Estimates for ideal, clean interfaces

formula & method & interface separation energy [J/m^2] \\
\hline
P6/mmm YCo5(0001) on Imm2 Cu2GeTe3(101) & ML-predicted r²SCAN+rVV10 & 2.45 \\
HfRu(111) (Pm-3m)/TaN(10-10) (P-62m) & ML-predicted r²SCAN+rVV10 & 4.34 \\